{"compound": "Co4PtZn5", "space_group": "P4/mmm", "method": "ML-r2SCAN meta-GGA", "E_coh [eV atom⁻¹]": 3.27}
{"compound": "hexagonal Ba3 Bi3 Cs2 Rb1", "space_group": "P-62m, #189", "method": "ML-r2SCAN meta-GGA", "E_coh [eV atom⁻¹]": 2.54}
{"compound": "triclinic C11H9N3O", "space_group": "P-1, #2", "method": "ML-r2SCAN+rVV10", "E_coh [eV atom⁻¹]": 5.17}
{"compound": "orthorhombic Au1 Ba1 Sb1 Sn1", "space_group": "Cmcm, #63", "method": "ML-r2SCAN+rVV10", "E_coh [eV atom⁻¹]": 3.85}
{"compound": "Na4CrRh3S8", "space_group": "R-3m", "method": "ML-r2SCAN meta-GGA", "E_coh [eV atom⁻¹]": 4.00}
{"compound": "monoclinic Br2 Cd1 O2 Sr2", "space_group": "C2/m, #12", "method": "ML-r2SCAN+rVV10", "E_coh [eV atom⁻¹]": 4.30}
{"compound": "orthorhombic Cu2 Li1 P1 Se4", "space_group": "Pmn2_1, #31", "method": "ML-r2SCAN+rVV10", "E_coh [eV atom⁻¹]": 3.45}
{"compound": "orthorhombic Al1 Cs12 F28 Ir3", "space_group": "Immm, #71", "method": "ML-r2SCAN meta-GGA", "E_coh [eV atom⁻¹]": 3.98}
{"compound": "tetragonal Ga3 Gd1 Ge1 Pt1", "space_group": "I4mm, #107", "method": "ML-r2SCAN meta-GGA", "E_coh [eV atom⁻¹]": 4.36}
{"compound": "K2CuZrS5", "space_group": "Cmc21", "method": "ML-r2SCAN meta-GGA", "E_coh [eV atom⁻¹]": 4.08}
{"compound": "orthorhombic Gd2 Ni7", "space_group": "Pmma, #51", "method": "ML-r2SCAN meta-GGA", "E_coh [eV atom⁻¹]": 4.82}
{"compound": "RaTa2S6", "space_group": "C2/m", "method": "ML-r2SCAN+rVV10", "E_coh [eV atom⁻¹]": 5.51}
{"compound": "rhombohedral Cd1 Se2 Si2 Te2", "space_group": "R-3m, #166", "method": "ML-r2SCAN+rVV10", "E_coh [eV atom⁻¹]": 3.31}
{"compound": "PbSeO2(TeO4)", "space_group": "P21", "method": "ML-r2SCAN meta-GGA", "E_coh [eV atom⁻¹]": 3.67}
{"compound": "rhombohedral TaSbH10C13N5F3", "space_group": "R-3, #148", "method": "ML-r2SCAN+rVV10", "E_coh [eV atom⁻¹]": 5.22}
{"compound": "Ba3N2", "space_group": "I-42d", "method": "ML-r2SCAN+rVV10", "E_coh [eV atom⁻¹]": 3.77}
{"compound": "monoclinic Ba2 Ga3 Pt2", "space_group": "C2/m, #12", "method": "ML-r2SCAN meta-GGA", "E_coh [eV atom⁻¹]": 4.20}
{"compound": "triclinic C30H30CoBr6N6O2", "space_group": "P-1, #2", "method": "ML-r2SCAN+rVV10", "E_coh [eV atom⁻¹]": 4.80}
{"compound": "triclinic Cu2 Hf1 Ru5", "space_group": "P1, #1", "method": "ML-r2SCAN meta-GGA", "E_coh [eV atom⁻¹]": 5.81}
{"compound": "tetragonal Ni4 Ru1 V5", "space_group": "P4/mmm, #123", "method": "ML-r2SCAN meta-GGA", "E_coh [eV atom⁻¹]": 5.00}
{"compound": "Ba6Fe2Si7Ge5", "space_group": "P-1", "method": "ML-r2SCAN meta-GGA", "E_coh [eV atom⁻¹]": 4.08}
{"compound": "Ti3Al8CoNi8Pd4W8", "space_group": "P-4m2", "method": "ML-r2SCAN meta-GGA", "E_coh [eV atom⁻¹]": 5.57}
{"compound": "cubic Co7 Ge6 Y4", "space_group": "Im-3m, #229", "method": "ML-r2SCAN meta-GGA", "E_coh [eV atom⁻¹]": 4.71}
{"compound": "cubic O4 Ra1 Sr3", "space_group": "Pm-3m, #221", "method": "ML-r2SCAN meta-GGA", "E_coh [eV atom⁻¹]": 5.04}
{"compound": "rhombohedral Co1 Cr1 P2 V2", "space_group": "R-3m, #166", "method": "ML-r2SCAN meta-GGA", "E_coh [eV atom⁻¹]": 4.73}
{"compound": "BaSnBi2S6", "space_group": "Cc", "method": "ML-r2SCAN meta-GGA", "E_coh [eV atom⁻¹]": 3.64}
{"compound": "cubic Au1 S4 Sb4 Se4", "space_group": "F-43m, #216", "method": "ML-r2SCAN meta-GGA", "E_coh [eV atom⁻¹]": 2.91}
{"compound": "Hf4Mn3Ir", "space_group": "Pmmm", "method": "ML-r2SCAN meta-GGA", "E_coh [eV atom⁻¹]": 5.62}
{"compound": "Rb3V2S11", "space_group": "P21/c", "method": "ML-r2SCAN+rVV10", "E_coh [eV atom⁻¹]": 3.83}
{"compound": "Ba4CaSn5O15", "space_group": "I-42m", "method": "ML-r2SCAN meta-GGA", "E_coh [eV atom⁻¹]": 5.19}
{"compound": "tetragonal Au3 Cu3 Ga4 Ge4 Pt2 Sr4", "space_group": "P-42m, #111", "method": "ML-r2SCAN meta-GGA", "E_coh [eV atom⁻¹]": 3.91}
{"compound": "orthorhombic La1 Pt2 Sr1", "space_group": "Amm2, #38", "method": "ML-r2SCAN meta-GGA", "E_coh [eV atom⁻¹]": 5.37}